{"compound": "Co47Ru16Bi", "space_group": "Fmm2", "method": "ML-DFT (r2SCAN)", "formation energy [eV per atom]": 0.1}
{"compound": "Ru2Rh5Pd5", "space_group": "C2/m", "method": "ML-DFT (r2SCAN)", "formation energy [eV per atom]": 0.1}